Estimated by a model fitted to DFT

rutile GeO2, interstitial N (N_i) diffusion, charge state +2 by ML-estimated HSE06 → migration barrier 1.38 eV
rutile O2Sn, interstitial C (C_i) diffusion, charge state -2 by ML-estimated HSE06 → migration barrier 1.62 eV
Sc2O3 in Ia-3, Pt migration by the interstitial mechanism, bixbyite, charge +2 by ML-estimated r2SCAN → migration barrier 1.77 eV
zinc-blende AsB, interstitial Hf (Hf_i) diffusion, charge state 0 by surrogate r2SCAN → migration barrier 2.77 eV
zircon-type O4SiZr, interstitial La (La_i) diffusion, charge state +3 by surrogate r2SCAN → migration barrier 1.31 eV
zinc-blende CdTe, interstitial Cr (Cr_i) diffusion, charge state +1 by ML-r2SCAN → migration barrier 0.49 eV
zinc-blende SZn, interstitial Mo (Mo_i) diffusion, charge state 0 by estimated r2SCAN → migration barrier 1.02 eV
zinc-blende GaP, interstitial Br (Br_i) diffusion, charge state -1 by estimated r2SCAN → migration barrier 0.98 eV
Y2O3 in Ia-3, Sr migration by the vacancy mechanism, bixbyite, on Y's site, paired with a vacancy of Y, charge -4 by ML-predicted r2SCAN → migration barrier 2.62 eV
wurtzite GaN, Ni–vacancy pair moving on the Ga sublattice, charge state -4 by ML-estimated r2SCAN → migration barrier 2.02 eV
TiSi2 in Fddd, Fe migration by the vacancy mechanism, C54, on Ti's site, paired with a vacancy of Ti by ML-predicted r2SCAN → migration barrier 4.21 eV
rock-salt MgO, Mn–vacancy pair moving on the Mg sublattice, charge state -2 by estimated r2SCAN → migration barrier 2.06 eV